Machine-learning estimates, not calculations

- 4H-silicon carbide, pair made of a Ga substitutional on C and Mn in an interstitial position: ML-predicted HSE06 (remark: shallow levels aren't counted) (1+/2+) charge transition level below the CBM 2.16 eV
- hafnon (hafnium silicate), pair made of a Cl substitutional on O and Na in an interstitial position: surrogate HSE06 (remark: shallow levels aren't counted) (2−/0) charge transition level below the CBM 0.7 eV
- α-quartz silica [P3₂21, no. 154], pair made of a Ba substitutional on Si and F in an interstitial position: ML-HSE06 (remark: shallow levels aren't counted) (1−/0) charge transition level below the CBM 5.38 eV
- m-hafnia, pair made of an Y substitutional on Hf and Li in an interstitial position: ML-estimated HSE06 (remark: shallow levels aren't counted) (1−/0) charge transition level below the CBM 0.11 eV
- zincblende gallium arsenide, pair made of a Sr substitutional on Ga and Cr in an interstitial position: surrogate HSE06 (remark: shallow levels aren't counted) (1−/0) charge transition level below the CBM 0.03 eV
- α-germanium, pair made of a substitutional Zn impurity and Cr in an interstitial position: ML-HSE06 (remark: shallow levels aren't counted) (1−/0) charge transition level below the CBM 0.03 eV
- baddeleyite (zirconium dioxide), pair made of a C substitutional on O and Cr in an interstitial position: estimated HSE06 (remark: shallow levels aren't counted) (2+/4+) charge transition level below the CBM 2.78 eV
- bixbyite indium(III) oxide [Ia3̄, no. 206], pair made of an Al substitutional on In and a Fe substitutional on In: ML-HSE06 (remark: shallow levels aren't counted) (1+/2+) charge transition level below the CBM 2.33 eV